| Crystal | Symmetry | Case | Functional | Remark | Result |
|---|---|---|---|---|---|
| Zn2Ge2As3P | C2 | substitutional titanium on the zinc site | ML-r²SCAN with HSE06 band edges | further charges may be stable | transition level above valence band (+1/0) 0.72 eV |
| BAs (001) with a Mo2B overlayer | - | - | ML-r²SCAN with HSE06 band edges | this method failed a lab check | electron barrier 1.25 eV |
| OMnZn2 | F-43m | (110) surface | ML-r2SCAN | - | adsorption energy of F by r2SCAN -1.26 eV |
| GaP0.25Sb0.75/Cd0.125Mg0.875Se heterojunction, coherently strained to (001)-oriented InP | - | - | ML-HSE06+SOC | this method failed a lab check | electron barrier from the first layer into the second 0.09 eV |
| Rb4TlRh3O8 | R-3m | - | ML-r2SCAN | - | mean electron effective mass 1.06 electron masses |
| Ni2PdF6 | P42/mnm | - | ML-r²SCAN+U | without LO-TO splitting | highest zone-center phonon frequency 518 cm⁻¹ |
| Cs3SiF7 | C2/m | - | ML-r2SCAN | - | mean electron effective mass 0.49 electron masses |
| NiGe2O5 | P2_1/c | - | ML-r²SCAN+U | - | estimated band gap 2.55 eV |
| amorphous As62Te28Ge10 | - | - | an ML model of a learned potential | - | density 4.99 g/cm³ |
| (Ce,Tm)O_x-inserted amorphous SiO2/HfO2 at a cation dose of 3.6×10¹⁴ cm⁻² (50% Ce, 50% Tm) | - | - | ML-r2SCAN | a learned potential made the glass; this method failed a lab check; the HfO2 is largely crystalline | threshold shift -0.381 V |
| Ti2AlN (0001) [P6_3/mmc]/La2O2Te (103) [I4/mmm] Schottky contact, lattice match 4 | - | - | ML-r²SCAN+rVV10 with HSE06 band edges | this method failed a lab check | electron barrier 0.53 eV |
| CaMgTi2O6 | R3 | tin interstitial | an ML model of the study of a defect (r²SCAN, against HSE06's band edges) | further charges may be stable | defect's formation energy in mid-gap, under the growth that favours it 1.14 eV |
| Bi3Hf on amorphous HfO2 | - | - | ML-r2SCAN | a learned potential made the glass; this method failed a lab check | effective work function 3.85 eV |
| C4H6N7NaO2 | P2_1/c | - | ML-HSE06 | - | estimated band gap 5.12 eV |
| Ta4FePt2 | Cmcm | (110) face | ML-r2SCAN | - | adsorption energy of O by r2SCAN -2.65 eV |
| Si4AgBiTe4S2 | P-1 | neutral tellurium vacancy, Te-rich | ML-r²SCAN+rVV10 | - | formation energy 1.64 eV |
| amorphous S57As31Sc12 | - | - | an ML model of a learned potential | - | density 3.04 g/cm³ |
| Ca5Ge4 | C2/m | (100) face | ML-RPBE | - | adsorption energy of OH by RPBE -2.00 eV |
| NiBrF3 | P1 | - | ML-HSE06 | - | estimated band gap 1.51 eV |
| CsZn2InTe4 | C2221 | - | ML-r2SCAN | - | electronic permittivity by r2SCAN 6.84 |
| KNaTe | Pnma | Te vacancy | ML-r²SCAN+rVV10 with HSE06 band edges | further charges may be stable | transition level above valence band (+1/0) 2.09 eV |
| V3Ge on GaP(110) | - | - | ML-r2SCAN | - | interface energy 0.58 J/m² |
| CrICl2 | C2/m | (010) face | ML-r2SCAN | - | ionization potential 6.57 eV |
| NaAgCaTe2 | Pnma | (101) face | ML-r²SCAN+rVV10 | - | surface energy 0.50 J/m² |
| GaPtTe3 | R-3 | neutral Pt vacancy, Pt-rich | ML-r²SCAN+rVV10 | - | formation energy 1.99 eV |
| NbSe2I2 | C2/m | (001) face | ML-r²SCAN+rVV10 | - | ionization potential 5.38 eV |
| Ca6MnCu22 | Fm-3m | - | ML-r2SCAN | - | plasma frequency 4.02 eV |
| film of Ca (111) on ZnO (11−20) | - | - | ML-r²SCAN+rVV10 with HSE06 band edges | - | electron barrier -0.34 eV |
| MgBi3Cu2 | Cmmm | - | ML-r2SCAN | - | plasma frequency 5.75 eV |
| CdZnTe2 (001) with a CrB overlayer | - | - | ML-r2SCAN | - | interface energy 2.25 J/m² |
| Y3CuO6 | P-1 | substitutional bromine on the oxygen site | ML-HSE06 | further charges may be stable | transition level above valence band (+1/0) 1.03 eV |
| MgS/In0.25Al0.75As heterojunction, coherently strained to (001)-oriented GaSb | - | - | ML-HSE06+SOC | this method failed a lab check | electron barrier from the first layer into the second -0.33 eV |